crystal	symmetry	case	functional	remark	result
Ti3PtGd	P2/m	-	ML-r²SCAN+rVV10	-	E_f -0.50 eV per atom
Ag2Se (silver selenide)	I4132	-	ML-DFT (r2SCAN)	-	optical dielectric constant 11.5
Fe6OF11	Amm2	(010) surface	ML-r²SCAN+U	-	valence band maximum below the vacuum level 5.29 eV
CdCN2 (11-20) on a HfSiS (001) substrate	-	-	ML-r²SCAN+rVV10	this method failed a lab check	separation work 0.50 J/m2
BeO	P63mc	N on O's site	ML-hybrid DFT (HSE06)	further charges may be stable	acceptor ionization energy (-1/0) 2.61 eV
HfScLi2N3	P2/m	temperature: 300	ML-DFT (r2SCAN)	-	Tr(κL)/3 of the isotopically pure material at room temperature (BTE, r2SCAN functional) 10.7 W m-1 K-1
InTe (100) on a Sr3SiO (100) substrate	-	-	ML-r²SCAN+rVV10	this method failed a lab check	separation work 1.17 J/m2
ordered Al0.5In1.5Au3	P-62m	-	ML-DFT (r2SCAN)	-	plasma energy 5.87 eV
Fr3Cs3CaCdGe4Br18	Cc	-	ML-r²SCAN+rVV10	-	E_f -1.42 eV per atom
AlGaPtPd	P21	-	ML-DFT (r2SCAN)	-	estimated bandgap 0.00 eV
(011) TaHf2Ac2Si3 surface	Cmcm	-	ML-DFT-PBEsol	-	E_surf 1.47 J/m2
Ge2W8Se13S16	P-1	-	ML-hybrid DFT (HSE06)	-	estimated bandgap 1.45 eV